ML-r2SCAN meta-GGA predicts that Ni1 S3 Sc2 (space group C2/c) has an E_f of -1.73 eV per atom.